monoclinic RhAl2Si2 (C2/m, no. 12); ML-r²SCAN; root-mean-square Fermi velocity: 7.3 ×10⁵ m/s
rhombohedral Sr2CaPdPt6B2 (R-3m, no. 166); ML-r²SCAN; root-mean-square Fermi velocity: 5.5 ×10⁵ m/s